Within ML-DFT (r2SCAN), Y2HfPd2 in C2/c is found to have a lowest plasmon of 12.2 eV.
Within ML-DFT (r2SCAN), Y<sub>6</sub>C<sub>2</sub>NO<sub>3</sub> in No. 12 is found to have a lowest plasmon of 1.3 eV.
Within ML-DFT (r2SCAN), Y3Lu2B9 in Pmmm is found to have a lowest plasmon of 17.8 eV.
Within ML-DFT (r2SCAN), monoclinic MgCuAu2 in C2/m is found to have a lowest plasmon of 10.6 eV.
Within ML-DFT (r2SCAN), Y2HfIr2In3 in Amm2 is found to have a lowest plasmon of 13.7 eV.
MoNi in No. 221 was studied in ML-DFT (r2SCAN), where its lowest plasmon equals 13.0 eV.
Within ML-DFT (r2SCAN), La2Ni9As in P4/mmm is found to have a lowest plasmon of 13.2 eV.
Within ML-DFT (r2SCAN), Nb<sub>6</sub>Ir<sub>5</sub>Cu in No. 71 is found to have a lowest plasmon of 13.4 eV.
TiCuZnGa in Fmm2 was studied in ML-DFT (r2SCAN), where its lowest plasmon equals 15.1 eV.
Within ML-DFT (r2SCAN), Hf<sub>4</sub>CoGa<sub>3</sub> in No. 123 is found to have a lowest plasmon of 16.5 eV.
Y<sub>4</sub>Ru<sub>2</sub>Al<sub>5</sub> in No. 164 was studied in ML-DFT (r2SCAN), where its lowest plasmon equals 14.7 eV.
Hf<sub>4</sub>GeN<sub>2</sub>As in No. 187 was studied in ML-DFT (r2SCAN), where its lowest plasmon equals 18.6 eV.